Surrogate-model predictions

Q: What does surrogate r2SCAN+rVV10 give for ruthenium aluminide (110) (Pm3̄m)/barium orthostannate (001) (I4/mmm) (remark: this method failed a lab check: work of separation)?
A: The work of separation is 0.73 J/m².

Task: estimate the surrogate r2SCAN+rVV10 result for tantalum dioxide (101) (P4₂/mnm)/ditantalum boride (101) (I4/mcm).
Answer: work of separation 3.27 J/m²

Task: estimate the surrogate r2SCAN+rVV10 result for CoGa(110) (Pm3̄m)/NbPd₃(112) (I4/mmm).
Answer: work of separation 3.94 J/m²

Task: estimate the surrogate r2SCAN+rVV10 result for praseodymium bromide (101̄0) (P6₃/m)/lead iodide (0001) (P6₃mc).
Answer: work of separation 0.2 J/m²

Q: What does surrogate r2SCAN+rVV10 give for CuAu₃(100) (Pm3̄m)/lithium iodide (100) (Fm3̄m) (remark: this method failed a lab check: work of separation)?
A: The work of separation is 0.62 J/m².

Task: estimate the surrogate r2SCAN+rVV10 result for P-43m Cu3VS4(100) on Fm-3m Cs2PbCl6(100).
Answer: work of separation 0.49 J/m²

Task: estimate the surrogate r2SCAN+rVV10 result for Pm-3n Mo3Si(111) on Pm-3n W(111).
Answer: work of separation 6.66 J/m²

Q: What does surrogate r2SCAN+rVV10 give for niobium diselenide (0001) (P6₃/mmc)/tellurium(101̄0) (P3₁21) (remark: this method failed a lab check: work of separation)?
A: The work of separation is 0.35 J/m².

Q: What does surrogate r2SCAN+rVV10 give for ThIr₅(101̄0) (P6/mmm)/zinc cyanamide (100) (I4̄2d) (remark: this method failed a lab check: work of separation)?
A: The work of separation is 1.78 J/m².

Task: estimate the surrogate r2SCAN+rVV10 result for potassium(110) (Im3̄m)/lithium peroxide (0001) (P6₃/mmc) (remark: this method failed a lab check: work of separation).
Answer: work of separation 0.72 J/m²

Task: estimate the surrogate r2SCAN+rVV10 result for I41/amd YSi2(001) on Fd-3m ZrMo2(111).
Answer: work of separation 4.29 J/m²

Q: What does surrogate r2SCAN+rVV10 give for BaMoO₃(100) (Pm3̄m)/tungsten carbide (101̄0) (P6̄m2)?
A: The work of separation is 3.16 J/m².

Q: What does surrogate r2SCAN+rVV10 give for magnesium telluride (112̄0) (P6₃mc)/cesium tellurium bromide (100) (Fm3̄m)?
A: The work of separation is 0.23 J/m².

Q: What does surrogate r2SCAN+rVV10 give for Gd₂BiO₂(001) (I4/mmm)/LuMg(111) (Pm3̄m)?
A: The work of separation is 2.59 J/m².

Task: estimate the surrogate r2SCAN+rVV10 result for I41/amd Mo2N(001) on P-3m1 Ag2BaS2(10-11) (remark: this method failed a lab check: work of separation).
Answer: work of separation 1.34 J/m²

Task: estimate the surrogate r2SCAN+rVV10 result for I4/m Nb4N5(100) on Fm-3m LuN(100) (remark: this method failed a lab check: work of separation).
Answer: work of separation 1.48 J/m²

Task: estimate the surrogate r2SCAN+rVV10 result for YAg(111) (Pm3̄m)/palladium(100) (Fm3̄m).
Answer: work of separation 3.88 J/m²

Q: What does surrogate r2SCAN+rVV10 give for P6222 TaGe2(0001) on I4/mmm MoSi2(101)?
A: The work of separation is 2.96 J/m².

Q: What does surrogate r2SCAN+rVV10 give for Pt(001) on O-ended PtCoO2(01−11) (delafossite structure) (remark: this method has passed no lab check, and failed one on pairs that react)?
A: The work of separation is 2.29 J/m².

Task: estimate the surrogate r2SCAN+rVV10 result for Pm-3m ZrRu(100) on Pm-3m RbGeI3(100) (remark: this method failed a lab check: work of separation).
Answer: work of separation 2.36 J/m²

Task: estimate the surrogate r2SCAN+rVV10 result for the indium oxide (110) (bixbyite structure)/zinc(0001) interface (remark: this method failed a lab check: a work of adhesion's change between two substrates).
Answer: work of separation 1.24 J/m²

Q: What does surrogate r2SCAN+rVV10 give for scandium digermanide (021) (Cmcm)/gallium arsenide (110) (F4̄3m) (remark: this method failed a lab check: work of separation)?
A: The work of separation is 1.35 J/m².

Q: What does surrogate r2SCAN+rVV10 give for V₈N(100) (P4₂/mnm)/zinc orthostannate (001) (Imma) [spinel (100)] (remark: this method failed a lab check: work of separation)?
A: The work of separation is 3.14 J/m².

Task: estimate the surrogate r2SCAN+rVV10 result for PrMg₂(110) (Fd3̄m)/sodium(100) (Im3̄m).
Answer: work of separation 0.84 J/m²